RhTe6Br3 (space group R-3c, rhombohedral), at a temperature of 300 K
functional: ML-r²SCAN+rVV10
lattice contribution to thermal conductivity in the isotopically pure limit: 1.03 W/(m K)

Sr6Sc4TeSeO10 (space group P-1, triclinic)
functional: ML-r²SCAN+rVV10
E_form: -3.27 eV per atom

Ir (space group Fm-3m), dilute Te solute
functional: ML-r2SCAN
ΔH_sol (elemental solute reference): 2.58 eV

film of Sn(100) on LiTaO3(11−20)
functional: ML-r²SCAN+rVV10 with HSE06 band edges
Schottky barrier to the conduction band: 0.99 eV

Ru2Si on 4H-SiC(0001)
functional: ML-r²SCAN with HSE06 band edges
remark: this method failed a lab check
Schottky barrier to the conduction band: 1.35 eV

La3Cu3Sb4 (lanthanum copper antimonide) (space group I-43d, cubic)
functional: ML-r²SCAN+rVV10
m_e*: 0.28 m_0

Ti2Cu3 on AlGaN2(0001)
functional: ML-r2SCAN
specific interface energy γ_i: -0.37 J m-2

Mg6Zn8Ta (space group R-3), (11-23) surface
functional: ML-r2SCAN
vacuum work function: 3.87 eV

Ge0.28125Si0.71875/Sn0.125Si0.875 heterostructure, coherently strained to (110)-oriented Si
functional: ML-HSE06+SOC
remark: this method failed a lab check
band offset VBM(Si0.71875Ge0.28125) − VBM(Si0.875Sn0.125): -0.23 eV

Rb3PaGe3IBr15 (space group R3m, rhombohedral)
functional: ML-HSE06+D3
estimated energy band gap: 2.08 eV

β-Ga2O3/β-Ga1.5In0.5O3 heterostructure, coherently strained to (001)-oriented β-In0.5Ga1.5O3
functional: an ML model of a dielectric-dependent hybrid+SOC
remark: this method failed a lab check
band offset CBM(β-In0.5Ga1.5O3) − CBM(β-Ga2O3): -0.16 eV

Pm-3m BaMoO3(100) on Pnma Sr2Si(010)
functional: ML-r²SCAN+rVV10 with HSE06 band edges
remark: this method failed a lab check
Schottky barrier to the conduction band: 0.59 eV

SrSnO3/Y0.5La0.5ScO3 heterostructure, coherently strained to (001)-oriented Ba0.5Sr0.5Hf0.5Sn0.5O3
functional: an ML model of a dielectric-dependent hybrid+SOC
remark: this method failed a lab check
band offset CBM(La0.5Y0.5ScO3) − CBM(SrSnO3): 2.64 eV

CsAgSnF6 (cesium silver tin fluoride) (space group Cc, monoclinic)
functional: ML-HSE06
estimated energy band gap: 4.31 eV

Sr6Y2NiPd3Au4 (space group P2_1/m, monoclinic)
functional: ML-r2SCAN
bulk modulus K: 45.2 GPa

Ca4CoRh3O10 (calcium cobalt rhodium oxide) (space group P-1, triclinic)
functional: ML-r²SCAN, quasi-harmonic to first order
r²SCAN orientation-averaged coefficient of linear thermal expansion at 300 K: 9.8 ppm/K

(010)-oriented Li3Fe2SiAsS8 surface (space group Pmn2_1, orthorhombic), from the bulk band edges
functional: ML-HSE06
ionization potential (IP): 6.22 eV

Ta3Nb3Al2O18 (space group I-42m)
functional: ML-r2SCAN
hole effective mass: 3.3 m_0

Sr3Tm2BiC3N7 (space group P-1, triclinic), at a temperature of 300 K
functional: ML-r²SCAN+rVV10
lattice contribution to thermal conductivity in the isotopically pure limit: 1.95 W/(m K)

(010)-oriented TlFe(PO4)2 surface (space group C2/m, monoclinic)
functional: ML-r²SCAN+U
ionization potential (IP): 8.23 eV

BeAl2VO6 (beryllium aluminum vanadium oxide) (space group Pnma, orthorhombic), neutral vacancy on the O sublattice (v_O), O-rich regime
functional: ML-r²SCAN+U
defect formation enthalpy ΔH_f: 5.07 eV

Zn2Hg4As9P3 (space group Cccm, orthorhombic)
functional: ML-r2SCAN
static dielectric constant κ: 18.2

Ag3SiP7 (space group P2_1/m, monoclinic)
functional: ML-r2SCAN
remark: without LO-TO splitting
highest optical phonon frequency at Γ: 496 1/cm

a-ZrO2 with a Zr3Hf metal gate, with 4.5 interfacial O atoms per nm²
functional: ML-r2SCAN
remark: a learned potential made the glass
W_sep (unrelaxed): 3.81 J m-2